ML-r²SCAN gives a neutral Sr vacancy in Sr3Pd (Pnma) (Sr-rich) a defect formation enthalpy ΔH_f of 1.28 eV. ML-r²SCAN gives a neutral vanadium vacancy in V9Cu3Ir3S20 (P63/m) (V-rich) a defect formation enthalpy ΔH_f of 3.94 eV. ML-r²SCAN gives a neutral O vacancy in Pa3HgRu4O14 (R-3m) (O-rich) a defect formation enthalpy ΔH_f of 3.68 eV. ML-r²SCAN predicts that a neutral La vacancy in LaCr4In4Ag4 (R-3m) (La-rich) has a defect formation enthalpy ΔH_f of 3.19 eV. ML-r²SCAN gives a neutral Ni vacancy in Ni2Rh9Ir (P4/mmm) (Ni-rich) a defect formation enthalpy ΔH_f of 1.64 eV. ML-r²SCAN gives a neutral Sm vacancy in Sm4NiAg7As4 (I4/mmm) (Sm-rich) a defect formation enthalpy ΔH_f of 3.90 eV. ML-r²SCAN gives a neutral O vacancy in Ti3IrS4O4 (Immm) (O-rich) a defect formation enthalpy ΔH_f of 4.14 eV. ML-r²SCAN predicts that a neutral O vacancy in Ti3InO (Pm-3m) (O-rich) has a defect formation enthalpy ΔH_f of 5.82 eV. ML-r²SCAN+rVV10 predicts that a neutral Se vacancy in Sc2MgCd3As2Se4 (Pm) (Se-rich) has a defect formation enthalpy ΔH_f of 3.34 eV. ML-r²SCAN gives a neutral C vacancy in Pd2C (Pnnm) (C-rich) a defect formation enthalpy ΔH_f of 0.22 eV. ML-r²SCAN+rVV10 gives a neutral Se vacancy in ordered WSe1.5S0.5 (P-6m2) (Se-rich) a defect formation enthalpy ΔH_f of 2.99 eV. ML-r²SCAN+rVV10 predicts that a neutral Se vacancy in Ga2TeSe2 (I41md) (Se-rich) has a defect formation enthalpy ΔH_f of 2.45 eV. ML-r²SCAN predicts that a neutral Se vacancy in Cs2Pd3Se4 (Fddd) (Se-rich) has a defect formation enthalpy ΔH_f of 2.36 eV. ML-HSE06+D3 gives a neutral S vacancy in LuInS3 (P21/m) (S-rich) a defect formation enthalpy ΔH_f of 2.24 eV. ML-r²SCAN gives a neutral La vacancy in La8Si5Bi (I-4) (La-rich) a defect formation enthalpy ΔH_f of 1.95 eV. ML-r²SCAN gives a neutral Ge vacancy in Na2Zn6Ge3 (P-62m) (Ge-rich) a defect formation enthalpy ΔH_f of 1.19 eV. ML-r²SCAN gives a neutral Zn vacancy in BaZn2 (Imma) (Zn-rich) a defect formation enthalpy ΔH_f of 0.58 eV. ML-r²SCAN+rVV10 predicts that a neutral Li vacancy in LiCu2PS4 (Pmn21) (Li-rich) has a defect formation enthalpy ΔH_f of 2.36 eV. ML-r²SCAN predicts that a neutral Y vacancy in Y11Sr10 (I4/mmm) (Y-rich) has a defect formation enthalpy ΔH_f of 0.95 eV. ML-r²SCAN gives a neutral S vacancy in K2CuVSe2S2 (C2/c) (S-rich) a defect formation enthalpy ΔH_f of 3.18 eV. ML-r²SCAN predicts that a neutral Co vacancy in thiospinel NiCo2S4 (Co-rich) has a defect formation enthalpy ΔH_f of 2.85 eV. ML-r²SCAN+rVV10 gives a neutral Lu vacancy in KLuS2 (R-3m) (Lu-rich) a defect formation enthalpy ΔH_f of 10.03 eV. ML-r²SCAN gives a neutral N vacancy in Ti4Mn2N (Fd-3m) (N-rich) a defect formation enthalpy ΔH_f of 4.42 eV. ML-r²SCAN predicts that a neutral O vacancy in Sr3GeO (Pnma) (O-rich) has a defect formation enthalpy ΔH_f of 7.05 eV. ML-r²SCAN predicts that a neutral Ga vacancy in ZnGaInO4 (Imma) (Ga-rich) has a defect formation enthalpy ΔH_f of 9.49 eV. ML-r²SCAN predicts that a neutral Ge vacancy in Y5Ge3 (P63/mcm) (Ge-rich) has a defect formation enthalpy ΔH_f of 3.70 eV. ML-r²SCAN gives a neutral Fe vacancy in Fe3Zr2Ge (P63/mmc) (Fe-rich) a defect formation enthalpy ΔH_f of 2.15 eV. ML-r²SCAN+U gives a neutral S vacancy in FrNaMnAs2S6 (P21/c) (S-rich) a defect formation enthalpy ΔH_f of 0.93 eV. ML-r²SCAN predicts that a neutral Ca vacancy in SmCaOSe (P4/nmm) (Ca-rich) has a defect formation enthalpy ΔH_f of 0.95 eV. ML-r²SCAN+rVV10 gives a neutral Sn vacancy in Al8SnH13C5N7 (P-1) (Sn-rich) a defect formation enthalpy ΔH_f of 2.28 eV. ML-r²SCAN+rVV10 predicts that a neutral Ga vacancy in Ga3ScAs4 (P-43m) (Ga-rich) has a defect formation enthalpy ΔH_f of 3.60 eV. ML-r²SCAN predicts that a neutral N vacancy in Fe2W3N5 (P-6m2) (N-rich) has a defect formation enthalpy ΔH_f of 0.82 eV.